A machine-learned model estimated all of the following values to approximate the stated functional; they are not calculations or measurements. Some random noise has been added.

For the energy of segregation (dopant at the optimal interface site minus dopant in the semiconductor) for an extra iron atom between lattice sites located at the Ge(110)/Zr₃Si₂ (U3Si2 type) boundary (remark: an idealized interface), the ML-estimated r²SCAN value is about -2.83 eV.
When palladium at an interstitial site at the interface of Sc₀.₉Al₀.₁O₁.₅ on Si(100) (remark: an idealized interface; a learned potential made the glass) is treated with ML-estimated r²SCAN, the energy of segregation (dopant at the optimal interface site minus dopant in the semiconductor) is about 0.0 eV.
What does ML-estimated r²SCAN give for the energy of segregation (dopant at the optimal interface site minus dopant in the semiconductor) of one oxygen atom in an interstitial position at the interface between W and SiGe(110) (remark: an idealized interface)? -0.9 eV.
With exchange and correlation described by ML-estimated r²SCAN, the dopant segregation energy (positive if the dopant prefers the semiconductor interior to every interface site) for magnesium on the Ge sublattice at the interface of Ge(111) with an overlayer of La (remark: an idealized interface) is -3.0 eV.
For an interstitial boron atom placed at the Ir (fcc)-on-Ge(100) interface (remark: an idealized interface), we find the ML-estimated r²SCAN solute segregation energy (energy with the dopant at its preferred interface site less that with it in the semiconductor) to be -2.7 eV.
We consider one arsenic atom in place of a host Ge atom at the interface between Lu₃Si₅ and Ge(110) (remark: an idealized interface), for which the ML-estimated r²SCAN interfacial segregation energy (energy at the preferred interface site, taking the semiconductor interior as zero) is about -1.5 eV.
Method: ML-estimated r²SCAN; property: bulk-to-interface transfer energy (dopant energy at the best interface site minus that in the semiconductor); structure: the lithium interstitial at the interface that SiGe(100) forms with La (fcc) (remark: an idealized interface); value: -0.49 eV.
The segregation energy per atom (most stable interface position minus a position inside the semiconductor) that ML-estimated r²SCAN assigns to substitutional tellurium at the interface between La₀.₉Ga₀.₁O₁.₅ and SiGe(100) (remark: an idealized interface; a learned potential made the glass) is about -1.14 eV.
The predicted segregation energy (negative when the best interface site is more stable than a site inside the semiconductor) for the Al/SiGe(110) interface with gallium occupying one Si site (remark: an idealized interface), using ML-estimated r²SCAN, is 0.0 eV.
The value we adopt for the ML-estimated r²SCAN segregation energy (final minus initial energy as the dopant leaves the semiconductor interior for the best interface site) of the Mn_i defect at the boundary between SiGe₃(001) and a film of ZrN₀.₁₉O₁.₇₁ (remark: an idealized interface; a learned potential made the glass) is -0.9 eV.
Checked the ML-estimated r²SCAN interfacial dopant segregation energy for an extra oxygen atom between lattice sites at the interface between Ta₅B₆ (relaxed from COD 1511648) and Si(110) (remark: an idealized interface) and got about -0.5 eV.
At the ML-estimated r²SCAN level, the bulk-to-interface transfer energy (dopant energy at the best interface site minus that in the semiconductor) for a single fluorine interstitial at the interface of Si(110) with an overlayer of Sn (white tin) (remark: an idealized interface) is about -1.7 eV.
With the ML-estimated r²SCAN functional, the segregation energy for the NbPt₂/Si(110) interface with the Sn_Si substitutional defect (remark: an idealized interface) works out to -0.1 eV.
The predicted segregation energy (final minus initial energy as the dopant leaves the semiconductor interior for the best interface site) for an interface between Ga and Si(110) containing the antimony-on-Si substitution (remark: an idealized interface), using ML-estimated r²SCAN, is -1.42 eV.
The ML-estimated r²SCAN number for the segregation energy (energy change on moving the dopant from inside the semiconductor to its most stable interface site) of a substitutional nitrogen atom where Cd meets SiGe(110) (remark: an idealized interface) is -1.8 eV.
Evaluating the interfacial segregation energy (energy at the preferred interface site, taking the semiconductor interior as zero) for magnesium on the Ge sublattice at the interface of SiO₂ on Ge(100) (remark: an idealized interface; a learned potential made the glass) with ML-estimated r²SCAN gives -2.5 eV.
